Machine-learning estimates, not calculations

Formula; Functional; Remark; Result
P-6m2 NbN(10-10)/P6₃/mmc Ti(10-10) interface; ML-predicted r2SCAN+rVV10; -; interface separation energy 4.4 J/m²
Pnma IrSi(010)/P4₂/nmc ZrO₂(101) interface; ML-predicted r2SCAN+rVV10; this method failed a lab check: work of separation; interface separation energy 1.9 J/m²
Pm-3m PdCu₃(111)/Fm-3m KF(100) interface; ML-predicted r2SCAN+rVV10; this method failed a lab check: work of separation; interface separation energy 0.3 J/m²
P6₃/mmc Re(10-11)/R-3m RbLuS₂(10-11) interface; ML-predicted r2SCAN+rVV10; this method failed a lab check: work of separation; interface separation energy 1.2 J/m²
Pm-3m TmMg(100)/Pm-3m RuAl(100) interface; ML-predicted r2SCAN+rVV10; -; interface separation energy 4.5 J/m²
P63/mmc Zr(10-10) on R-3c Al2O3(01-12); ML-predicted r2SCAN+rVV10; this method failed a lab check: work of separation; interface separation energy 2.1 J/m²
Pm-3m LaSn3(110) on P-3m1 La2O3(0001); ML-predicted r2SCAN+rVV10; this method failed a lab check: work of separation; interface separation energy 1 J/m²
Pb(111) coating on LaInO₃(100) (orthorhombic perovskite structure); ML-predicted r2SCAN+rVV10; this method failed a lab check: a work of adhesion's change between two substrates; work of interfacial separation per unit area 0.8 J/m²
Pm-3m Ti₃AlC(111)/Pnma SrZnO₂(100) interface; ML-predicted r2SCAN+rVV10; this method failed a lab check: work of separation; interface separation energy 2.3 J/m²
Fm-3m Ag(111)/Pm-3m LaSn₃(111) interface; ML-predicted r2SCAN+rVV10; -; interface separation energy 1.6 J/m²
P2₁/m ZrS₃(001)/R-3c NaNO₃(10-11) interface; ML-predicted r2SCAN+rVV10; -; interface separation energy 0.2 J/m²
Fm-3m HoTe(100) on Pnnm FeAs2(010); ML-predicted r2SCAN+rVV10; this method failed a lab check: work of separation; interface separation energy 1.1 J/m²
P63/mmc Pm(0001) on R-3c Cr2O3(01-12); ML-predicted r2SCAN+rVV10; this method failed a lab check: work of separation; interface separation energy 2.4 J/m²
C2/m Ni₃Sn₄(20-1)/Fm-3m Ag(100) interface; ML-predicted r2SCAN+rVV10; -; interface separation energy 1.9 J/m²
La(001) coating on BaF₂(110) (fluorite structure); ML-predicted r2SCAN+rVV10; this method failed a lab check: a work of adhesion's change between two substrates; work of interfacial separation per unit area 0.7 J/m²
Fm-3m Co₂FeAl(111)/P-3m1 Nd₂O₃(0001) interface; ML-predicted r2SCAN+rVV10; this method failed a lab check: work of separation; interface separation energy 2.1 J/m²
P-3m1 Ag₂F(10-10)/Ccce AuSn₄(010) interface; ML-predicted r2SCAN+rVV10; -; interface separation energy 1.1 J/m²
In(101) on V2C(111) (ζ-Fe2N structure); ML-predicted r2SCAN+rVV10; this method has passed no lab check, and failed one on pairs that react; work of interfacial separation per unit area 2.5 J/m²
Fd-3m LaNi2(100) on Pna21 CdP2(100); ML-predicted r2SCAN+rVV10; this method failed a lab check: work of separation; interface separation energy 2 J/m²
Pm-3m LuPd(100)/Pnma TiSi(001) interface; ML-predicted r2SCAN+rVV10; -; interface separation energy 2.8 J/m²
R-3m Ba₂NF(10-14)/P4/nmm BiOI(001) interface; ML-predicted r2SCAN+rVV10; -; interface separation energy 0.5 J/m²
P4/nmm BiOF(001)/C2/c CaGa₄O₇(110) interface; ML-predicted r2SCAN+rVV10; -; interface separation energy 1.1 J/m²
Pm-3m TmIn₃(100)/P2₁/c Co₂Al₉(001) interface; ML-predicted r2SCAN+rVV10; -; interface separation energy 2.4 J/m²
P-3m1 PdTe₂(0001)/P4/mbm Hf₃Si₂(100) interface; ML-predicted r2SCAN+rVV10; -; interface separation energy 2.4 J/m²